# A fitted model's guesses for real and hypothetical materials (not simulated directly)

molybdenum disilicide-structured WSi2(101) covered by Rh(111) by ML-r2SCAN+rVV10 (remark: this method failed a lab check) → work of separation 4.77 J/m²